Estimates from a network trained on simulations for possibly hypothetical materials:

According to ML-r2SCAN+rVV10 with HSE06 band edges, a H monovacancy (V_{H}) in C6H3Cl2OCs (space group P21/c) (remark: further charges may be stable) has a (0/1-) defect level above the top of the valence band of 2.82 eV.
According to ML-r2SCAN+rVV10, La3Se4 (space group I-43d) has a mean linear CTE at 300 K of 16.0 ppm/°C.
At the ML-DFT (PBEsol) level, Cs2Si (space group C2/c) shows a predicted band gap of 0.00 eV.
At the ML-r2SCAN+rVV10 level, the (0001) surface of Tl2ZnSe2 (space group R-3m) shows a valence band maximum below the vacuum level of 3.84 eV.
According to ML-r2SCAN meta-GGA, LaRhIr4 (space group Cmmm) has a formation energy of -0.41 eV per atom.
At the ML-r2SCAN meta-GGA level, a single Sb ↔ V site swap in Ti2V3Cr3Sb2N2 (space group P-3m1) (charge: 0) shows an antisite pair formation energy (nearby sites) of 2.75 eV.
According to ML-r2SCAN with HSE06 band edges, O on S's site in Ag2ZnSiS4 (space group Pmn21) (remark: further charges may be stable) has a (0/1-) defect level above the top of the valence band of 2.42 eV.
At the ML model of the study of a defect (r2SCAN, against HSE06's band edges) level, interstitial H in In3AlO6 (space group R-3) (remark: further charges may be stable) shows a defect formation energy at mid-gap under the most favorable growth conditions of 0.06 eV.
At the ML-r2SCAN+rVV10 level, Ga(010) on a HfSiO4(100) (zircon type) substrate (remark: this method failed a lab check) shows a separation work of 0.75 J/m2.
According to ML-r2SCAN with HSE06 band edges, a N atom occupying a S lattice site (N_{S}) in InPS4 (space group I-4) (remark: further charges may be stable) has a (0/1-) defect level above the top of the valence band of 1.07 eV.
According to ML-r2SCAN meta-GGA, ZrIr3 on BP(001) has a γ_int of 1.26 J/m2.
According to ML-PBEsol + SOC, Ba4PtP (space group P2/m) has an electron-phonon resistivity at 300 K of 64 μΩ-cm.
At the ML model of a learned potential level, amorphous As94Al6 oxynitride with 30% N shows a specific mass of 3.93 g/cc.
At the ML-r2SCAN meta-GGA level, Ru2PdGa3 (space group C2221) shows a predicted band gap of 0.00 eV.
At the ML-HSE06 with spin-orbit coupling where it matters, over all directions level, NdAl3In3N7 (space group P1) shows a conduction-band effective mass of 0.263 m0.
At the ML-r2SCAN meta-GGA level, amorphous W59Al22Ti19 (remark: a learned potential made the glass) shows an energy of formation ΔEf of 0.16 eV per atom.
According to ML-HSE06 + SOC, the junction between AlP and Al0.4375Ga0.5625As0.3125Sb0.6875, (001) orientation, at the in-plane lattice constant of GaP (remark: this method failed a lab check) has a conduction-band offset (Al0.4375Ga0.5625As0.3125Sb0.6875 minus AlP) of 0.15 eV.
At the ML-r2SCAN+D3 level, amorphous Ge21Sb17S50Te12 (remark: a learned potential made the glass) shows a per-atom formation energy of -0.20 eV per atom.
According to ML-HSE06 + SOC, the junction between Ga0.6875In0.3125P and In0.125Al0.4375Ga0.4375P, (001) orientation, at the in-plane lattice constant of GaAs (remark: this method failed a lab check) has a conduction-band offset (In0.125Al0.4375Ga0.4375P minus In0.3125Ga0.6875P) of -0.24 eV.
According to ML-r2SCAN with HSE06's shift, glassy Si51As21Se28 (remark: a learned potential made the glass; this method failed a lab check) has a predicted optical band gap (Tauc) of 1.58 eV.
According to ML-r2SCAN meta-GGA, crystalline HfAlC2 on top of HfO2 (remark: a learned potential made the glass; this method failed a lab check) has a gate electrode EWF of 3.63 eV.
According to ML-r2SCAN meta-GGA, crystalline MoNiRe2 on top of HfO2, with 2 interfacial O atoms per nm² (remark: a learned potential made the glass; this method failed a lab check) has a gate electrode EWF of 4.45 eV.
At the ML-r2SCAN with HSE06's shift level, glassy 29.5Al2O3·25.6Ta2O5·45TiO2 (remark: a learned potential made the glass; this method failed a lab check) shows a predicted optical band gap (Tauc) of 4.36 eV.
At the ML-r2SCAN meta-GGA level, the (170) surface of SrLa2CoO6 (space group Cmcm) shows a valence band maximum below the vacuum level of 4.84 eV.